Machine-learning estimates for possibly hypothetical materials (not first-principles results)

According to ML-HSE06, the (010) facet of BaDy2O6 (No. 70) (from the bulk band edges) (remark: 4f levels left out) has an electron affinity of 0.14 eV.

According to ML-r²SCAN, the (110) facet of HgBeSn2P4 (No. 82) (from the bulk band edges) has an electron affinity of 4.22 eV.

At the ML-r²SCAN level, the (10-11) surface of K2O2 (P63/mmc) (from the bulk band edges) shows an electron affinity of -0.48 eV.

At the ML-HSE06 level, the (110) facet of CdMnTe2 (No. 122) (from the bulk band edges) shows an electron affinity of 3.60 eV.

At the ML-r²SCAN level, the (0001) facet of Y4AmS4O13 (No. 176) (from the bulk band edges) shows an electron affinity of 2.85 eV.

At the ML-r²SCAN level, the (110) facet of CdCo4O7 (No. 15) (from the bulk band edges) shows an electron affinity of 4.74 eV.

According to ML-r2SCAN+rVV10, the (210) surface of Cs2PtF6 (Fm-3m) (from the bulk band edges) has an electron affinity of 3.94 eV.

At the ML-r²SCAN level, the (110) facet of KSr3SbO6 (No. 15) (from the bulk band edges) shows an electron affinity of 0.32 eV.

According to ML-r2SCAN+rVV10, the (001) facet of CaSbCuSe3 (No. 11) (from the bulk band edges) has an electron affinity of 3.94 eV.

According to ML-r²SCAN, the (001) facet of BaBeH4 (No. 63) (from the bulk band edges) has an electron affinity of 1.49 eV.

According to ML-HSE06, the (111) facet of CaLa2PuO6 (No. 14) (from the bulk band edges) has an electron affinity of 2.20 eV.

According to ML-r2SCAN+rVV10, the (10-1) facet of FrAuCl4 (No. 15) (from the bulk band edges) has an electron affinity of 5.24 eV.

According to ML-r²SCAN, the (100) facet of Y2MgHfO6 (No. 14) (from the bulk band edges) has an electron affinity of 0.95 eV.

According to ML-r2SCAN+rVV10, the (201) facet of CrVO4 (No. 12) (from the bulk band edges) has an electron affinity of 4.65 eV.

At the ML-HSE06 level, the (100) facet of IrAs3O9 (No. 15) (from the bulk band edges) shows an electron affinity of 4.74 eV.

At the ML-r2SCAN+rVV10 level, the (102) facet of Ba3AlPS7 (No. 62) (from the bulk band edges) shows an electron affinity of 2.38 eV.

At the ML-HSE06 level, the (100) facet of ScWN3 (No. 11) (from the bulk band edges) shows an electron affinity of 3.67 eV.

At the ML-HSE06 level, the (001) facet of NbON (No. 14) (from the bulk band edges) shows an electron affinity of 4.92 eV.

At the ML-HSE06 level, the (10-1) facet of Li2Ba2CeS5 (No. 12) (from the bulk band edges) shows an electron affinity of 3.37 eV.

At the ML-r²SCAN level, the (010) facet of MgZnTe2O7 (No. 40) (from the bulk band edges) shows an electron affinity of 4.29 eV.

At the ML-r²SCAN level, the (11-20) surface of BaLi2Ti2ZnO7 (R3m) (from the bulk band edges) shows an electron affinity of 2.59 eV.

At the ML-HSE06 level, the (01-1) facet of CdC12N2H10Pb2 (No. 2) (from the bulk band edges) shows an electron affinity of 2.10 eV.

At the ML-HSE06 level, the (431) facet of Li3SbO3 (No. 217) (from the bulk band edges) shows an electron affinity of 1.18 eV.

According to ML-HSE06, the (101) surface of Sr8Sb4H2O (I4/mmm) (from the bulk band edges) has an electron affinity of 1.36 eV.